# Values estimated by a neural network (not calculations)

ML-DFT (r2SCAN) run on monoclinic Sc2 Te4 V1 (space group C2/m) (remark: without LO-TO splitting) finished: highest zone-center phonon = 256 cm⁻¹
ML-r2SCANh run on monoclinic Gd3 In5 O12 (space group Pm) (remark: without LO-TO splitting) finished: highest zone-center phonon = 648 cm⁻¹
ML-DFT (r2SCAN) run on Ba2AsF8 (space group Imm2) (remark: without LO-TO splitting) finished: highest zone-center phonon = 610 cm⁻¹
ML-r2SCAN+rVV10 run on orthorhombic Al3 Fr1 In2 Se8 (space group Amm2) (remark: without LO-TO splitting) finished: highest zone-center phonon = 426 cm⁻¹
ML-r2SCAN+rVV10 run on rhombohedral Cs2 Mg1 Sn2 Te4 (space group R-3m) (remark: without LO-TO splitting) finished: highest zone-center phonon = 222 cm⁻¹
ML-DFT (r2SCAN) run on tetragonal Be8 C5 Si1 (space group P-4m2) (remark: without LO-TO splitting) finished: highest zone-center phonon = 980 cm⁻¹
ML-DFT (r2SCAN) run on hexagonal Ir3 Mo3 Pd2 Sc2 Si3 (space group P-62m) (remark: without LO-TO splitting) finished: highest zone-center phonon = 418 cm⁻¹
ML-r2SCANh run on trigonal Hg1 N2 Zr1 (space group P3m1) (remark: without LO-TO splitting) finished: highest zone-center phonon = 697 cm⁻¹
ML-r2SCAN+U run on SrCoPaO5 (space group P21/c) (remark: without LO-TO splitting) finished: highest zone-center phonon = 759 cm⁻¹
ML-r2SCAN+U run on monoclinic Nb1 O4 Y1 (space group P21/c) (remark: without LO-TO splitting) finished: highest zone-center phonon = 842 cm⁻¹
ML-DFT (r2SCAN) run on triclinic Cu1 O6 Y3 (space group P-1) (remark: without LO-TO splitting) finished: highest zone-center phonon = 637 cm⁻¹
ML-DFT (r2SCAN) run on triclinic C7H8N2O4 (space group P-1) (remark: without LO-TO splitting) finished: highest zone-center phonon = 3370 cm⁻¹